Surrogate-model predictions

When cubic DyH2 (111) covered by monoclinic MoO2 (010) is calculated with estimated r²SCAN+rVV10, the W_sep is 2.7 J/m^2.

When hexagonal VB2 (10-12) covered by cubic AuZn (110) is calculated with estimated r²SCAN+rVV10, the W_sep is 2.9 J/m^2.